Estimates for ideal, clean interfaces

estimated r2SCAN+rVV10 run on P42/mnm IrO2(110) on Pm-3m LaZn(110) finished: work of separation = 4.28 J/m2
estimated r2SCAN+rVV10 run on Ti₂GaC(0001)/AlSb(100) (remark: this method failed a lab check: work of separation) finished: work of separation = 2.9 J/m2
estimated r2SCAN+rVV10 run on Ti₅Si₃(101̄0)/TiSi(110) finished: work of separation = 4.33 J/m2
estimated r2SCAN+rVV10 run on Ba₂PbO₄(110)/zinc-blende BN(110) finished: work of separation = 1.77 J/m2
estimated r2SCAN+rVV10 run on HfB₂(101̄1)/MgTe(101̄0) (remark: this method failed a lab check: work of separation) finished: work of separation = 1.16 J/m2
estimated r2SCAN+rVV10 run on NaNO₃(101̄1)/Ta₂O₅(100) finished: work of separation = 0.58 J/m2
estimated r2SCAN+rVV10 run on RuB₂(110)/NiS(112̄0) finished: work of separation = 2.25 J/m2
estimated r2SCAN+rVV10 run on CuAl2-structured Ni₂B(112) covered by Bi(0001) (remark: this method has passed no lab check, and failed one on pairs that react) finished: work of separation = 1.86 J/m2
estimated r2SCAN+rVV10 run on WC(112̄0)/YCu₅(0001) finished: work of separation = 3.91 J/m2
estimated r2SCAN+rVV10 run on Ti₅Si₄(001)/AgScO₂(011̄2) (remark: this method failed a lab check: work of separation) finished: work of separation = 2.33 J/m2
estimated r2SCAN+rVV10 run on TmOI(001)/Rb₂Se₃(010) finished: work of separation = 0.29 J/m2
estimated r2SCAN+rVV10 run on AlAsO₄(011̄2)/CdAs₂O₆(101̄0) finished: work of separation = 1.16 J/m2
estimated r2SCAN+rVV10 run on trigonal SiO₂(101̄1)/MgNb₂O₆(010) finished: work of separation = 2.3 J/m2
estimated r2SCAN+rVV10 run on LaPt₂(110)/LiO(112̄0) (remark: this method failed a lab check: work of separation) finished: work of separation = 3.68 J/m2
estimated r2SCAN+rVV10 run on AlTi₄N₃(0001)/Pa(101) finished: work of separation = 4 J/m2
estimated r2SCAN+rVV10 run on monazite-structured LaPO₄(001) covered by Sb(0001) (remark: this method failed a lab check: a work of adhesion's change between two substrates) finished: work of separation = 0.32 J/m2
estimated r2SCAN+rVV10 run on hexagonal MoTe₂(0001)/SrZn₂P₂(0001) finished: work of separation = 0.42 J/m2
estimated r2SCAN+rVV10 run on Pd₃Te₂(010)/KZnF₃(110) (remark: this method failed a lab check: work of separation) finished: work of separation = 0.53 J/m2
estimated r2SCAN+rVV10 run on BiInO₃(100)/BaSnO₃(110) finished: work of separation = 2.63 J/m2
estimated r2SCAN+rVV10 run on AgLaOS(001)/Bi₂OS₂(001) finished: work of separation = 1.1 J/m2
estimated r2SCAN+rVV10 run on CoGe₂(110)/InGaN₂(100) [wurtzite (11-20)] (remark: this method failed a lab check: work of separation) finished: work of separation = 2.41 J/m2
estimated r2SCAN+rVV10 run on YCuS₂(001)/LaNbO₄(221̄) finished: work of separation = 0.66 J/m2
estimated r2SCAN+rVV10 run on Pr(0001)/LaCd(111) finished: work of separation = 1.74 J/m2
estimated r2SCAN+rVV10 run on Al(100)/RuAs₂(101) (remark: this method failed a lab check: work of separation) finished: work of separation = 2.32 J/m2